Estimated by a model fitted to DFT

According to ML-r2SCAN+rVV10, TaN(10-11) [P-6m2] grown on Sr2NI(0001) [R-3m] (remark: this method failed a lab check: work of separation) has a work of separation W_sep of 0.5 J m-2.
According to ML-r2SCAN+rVV10, Ni2Ge(001) [Pnma] grown on MoO2(101) [P42/mnm] has a work of separation W_sep of 2.3 J m-2.
At the ML-r2SCAN+rVV10 level, Cr2AlC(0001) [P63/mmc] grown on SbI3(0001) [R-3] (remark: this method failed a lab check: work of separation) shows a work of separation W_sep of 1.5 J m-2.
According to ML-r2SCAN+rVV10, C2/m Ga2O3(100) on F-43m CdS(110) has a work of separation W_sep of 0.5 J m-2.